Approximate values: calculated results with some random noise added.

System: vacancy-assisted diffusion of substitutional nitrogen on oxygen sites in garnet Al5Y3O12 (singly positive); functional: approximate hybrid DFT (HSE06); top of the highest hop in which the guest moves: about 1.15 eV.
With approximate r2SCAN+rVV10 with HSE06 band edges, the conduction offset (film less substrate) for an AgCoO2(0001)/InF3(01-12) stack is 0.74 eV.
For the valence band offset (Al0.25Ga0.75N less GaN) for the Al0.25Ga0.75N/GaN(0001) interface, the approximate DFT (r2SCAN) value is about -0.1 eV.
Approximate hybrid DFT (HSE06) puts the transition level above valence band (-1/-2) for the complex formed by a boron vacancy and boron-site aluminum in h-BN (remark: Al_B–v_B(-2) has rearranged away from the named sites) at about 3.17 eV.
Within the approximate r2SCAN+rVV10 approximation, the unrelaxed work of separation for GaS monolayer/HfN(100) (remark: the sheet didn't stay whole) takes the value 1.7 J/m².
Approximate hybrid DFT (HSE06) puts the segregation energy (from the interior of Ge) for the oxygen interstitial defect at the interface formed by Si0.5Ge0.5 on the (001) face of germanium (1.55×10¹⁴ per cm²) (remark: the alloy is an ordered stand-in) at -1.84 eV.
For aluminum replacing silicon at site 2 (surrounded by 2 Ti and 2 Si) in atomic plane 1 of sample 10 of an amorphous Ti0.50Si0.50 contact on silicon, the shift of the electron barrier expected from approximate r2SCAN (VASP, relaxed) is 0.25 eV.
Our approximate DFT (r2SCAN) estimate of the vacancy formation energy for Cr migration by the vacancy mechanism in Pt (Fm-3m, fcc, on Pt's site, paired with a vacancy of Pt) (remark: In r2SCAN the guest polarises the host, so that the supercell has 14 Bohr magnetons at the lowest form, and 8 at the saddle) is about 1.09 eV.
In approximate HSE06 + spin-orbit coupling, the electron barrier from the first layer into the second associated with the InAs–GaAs0.125Sb0.875 heterointerface grown on GaSb(001) is 0.7 eV.
With exchange and correlation described by approximate hybrid DFT (HSE06), the migration barrier (within the (0 0 1) plane) for Ni migration by the interstitial mechanism in GaN (P63mc, wurtzite, charge 0) is about 1.0 eV.
Q: What is the approximate HSE06 (VASP, unrelaxed) segregation energy from the bulk for the Se-doped Si0.5Ge0.5/a-Ti0.50(Si,Ge)0.50 junction (wide sample 5, dopant on Si site 4 in layer 5, 4 neighboring Si)? A: about -0.87 eV.
According to approximate hybrid DFT (HSE06), the binding energy (positive if they attract) (F_O(+1) + N_O(+5) → F_O–N_O(+6)) for F on O's site next to N on O's site in anatase TiO2 (I41/amd) (remark: F_O–N_O(+6) has rearranged away from the named sites; F_O–N_O(+6) may not be converged) equals about -0.07 eV.
The short answer is that the approximate DFT (r2SCAN) activation energy of diffusion for vacancy-assisted diffusion of substitutional chromium on aluminum sites in fcc Al (remark: The lowest form has the vacancy as far from the guest as the definition allows, so they may repel, and be kept together only by the definition) is 2.1 eV.
The entry for the complex formed by nitrogen-site carbon and nitrogen-site carbon in h-BN (P6_3/mmc, hexagonal) records the approximate hybrid DFT (HSE06) binding energy (positive if they attract) (between neutral defects) as about -0.38 eV.
In approximate DFT (r2SCAN), the migration barrier (within the (0 0 1) plane) associated with vacancy-assisted diffusion of substitutional zirconium on lanthanum sites in hexagonal La2O3 (doubly negative) is 1.6 eV.
In this work, the segregation energy (from the interior of In0.5Ga0.5As) for interfacial Si occupying Ga or In lattice sites in the In0.5Ga0.5As/InP(001) heterostructure (1.43×10¹⁴ per cm²) (remark: another sort of site lies lower) at the approximate hybrid DFT (HSE06) level is 0.04 eV.
